Estimates, from a fitted model

# ML-estimated high-frequency permittivity; ML-estimated volume per atom V₀ [Å³ per atom]; ML-estimated Debye characteristic temperature [K]
Al₀.₇₃In₀.₂₇N | 4.63, 11.60, 680
Cs2Mg3Cd4GeS10 | 4.34, 25.9, 233
RbAlSe2 | 3.88, 30.7, 162
Co1 Cr1 Gd4 O10 | 4.73, 13.16, 373
Fe12 Mg2 O22 Sr2 | 4.83, 11.62, 502
Bi1 O3 Pr1 | 5.4, 16.04, 277
cerium(IV) germanate | 4.70, 12.67, 438
GdFeAlGaO6 | 4.14, 10.85, 545
Cu2ZnSnS0.9Se3.1 | 8.5, 22.3, 257
B₀.₂₅Al₀.₇₅P | 8.0, 18.13, 575
As4 O19 Sr9 | 3.14, 15.07, 400
Cs1 P3 | 5.1, 32.2, 157
Co1 S4 Sm2 | 8.1, 20.5, 302
Ba1 In2 Te4 | 7.3, 37.3, 152
Br2 Hg2 O2 Zn1 | 4.19, 21.4, 142
B3 Cl6 Sb1 | 3.31, 25.7, 158
Fe2 Ge3 La2 S5 Se3 | 10.7, 22.0, 275
Tl₂Se₀.₀₆S₀.₉₄ | 10.7, 29.0, 104
Dy3 Nb3 O15 Pd1 Se1 | 4.50, 13.36, 385
In₀.₂₁Y₀.₇₉VO₄ | 4.00, 13.25, 449
As2 Be1 Ge1 | 10.6, 19.59, 410
Cd1 N4 Nb2 (#227) | 9.7, 12.54, 451
Mg₀.₁₅Zn₀.₈₅S | 4.92, 20.2, 341
Ga₀.₂In₀.₈P | 9.3, 24.3, 323